compound	symmetry	method	largest longitudinal g [mV m/N]
CaZnF4	Pnc2	ML-DFT-r2SCAN	60
KGa5Te8	P2	ML-DFT-r2SCAN	32